Surrogate-model predictions

crystal, method, remark, work of separation per unit area [J/m2]
VN (100)/cubic CuI (110) junction, ML-estimated r²SCAN+rVV10, this method failed a lab check: work of separation, 0.56
Ac (111)/YPO₄ (100) junction, ML-estimated r²SCAN+rVV10, this method failed a lab check: work of separation, 1.01
Ta₂Ni (211)/Pd₂₀Te₇ (112̄0) junction, ML-estimated r²SCAN+rVV10, -, 4.28
Ag₂ZnSnS₄ (001)/GaSb (100) junction, ML-estimated r²SCAN+rVV10, -, 0.75